Output of a DFT surrogate for real and hypothetical materials (not calculations).

ML-r²SCAN run on V-doped Pd at 850 K finished: GB segregation free energy = -0.1 eV
ML-r2SCAN+rVV10 run on F-43m BeSe(110)/R-3m KErTe2(10-14) interface (remark: this method failed a lab check) finished: work of separation (WoS) = 0.3 J m⁻²